Approximate values from a learned model for possibly hypothetical materials (not simulated directly).

When a (10-12) slab of magnesium cyanamide (space group P63/mmc, No. 194) is calculated with ML-r²SCAN, the E_surf is 1.0 J/m^2. When the (001) surface of ZnGa3AuN4O (space group Cmc21) is calculated with ML-r²SCAN, the E_surf is 1.3 J/m^2.